Estimates, from a fitted model

Columns: ML-estimated bulk modulus [gigapascals]; ML-estimated melting point [K]; ML-estimated formation enthalpy per atom [eV atom⁻¹]; ML-estimated thermal expansion coefficient [10⁻⁶ K⁻¹]
K(FeBi3)4 49.5 770 0.03 20
Rb4ZnBr6 12.8 790 -1.85 39
EuNiSi1.8Ge1.2 88 1400 -0.60 12
Al2(MnSi)3 133 1400 -0.32 13
Na2TiO3 65 1300 -2.68 18
SmHO2 [R-3m] 98 1600 -2.85 11
TmCuAsO 110 1700 -1.91 14
Ge4Pd10Sb3 131 1100 -0.50 14
CsAlTe2 13.0 1100 -1.01 28
Al2Si0.935O4.5F1.5H0.408 157 1600 -3.36 7.2
TcV0.9Co0.1 248 1900 -0.31 7.9
PdF 88 1000 -0.97 14
PrPd2Hg9 67 800 -0.28 23
KNaH2 17.5 770 -0.27 40
Cd2YAg0.1Fe2.9O8 165 1600 -2.02 8
Sc2Sn2O7 206 2100 -2.85 8
Cs2HgC4N4 12.0 380 0.03 25
Ni2C [Cmce] 214 1300 0.08 12
K2ZrH0.3F5.7 28.1 930 -3.53 28
Sr11Al14O32 97 2000 -3.40 7.3
YOS 104 1800 -2.91 11
LuV2 92 1500 0.00 8.0
C3Fe4 201 1500 0.07 10
copper(II) gallate (CuGa2O4) 181 1600 -1.85 7.9
BaSr2Cd2Te5Se6 37.1 1000 -0.98 17
Rh0.44W0.56 313 2300 -0.15 6.8
CrGe2 118 1200 -0.04 18
KRh3 111 1400 0.15 15
GaRh4Sb9Al3 107 1200 -0.45 11
Zn2Mn3O8 [C2/m] 169 1600 -1.88 8.0
SmMgO3 [Pnma] 148 2100 -3.34 11
InPRh 139 1400 -0.58 11